A (010) slab of Zr3VC2 (Cmmm, No. 65) was studied in ML-RPBE, where its E_ads of CO (RPBE) equals -2.73 eV.
A (11-2) slab of Y2ThGe2 (P21/m, No. 11) was studied in ML-DFT-r2SCAN, where its r²SCAN adsorption energy of NH3 equals -1.22 eV.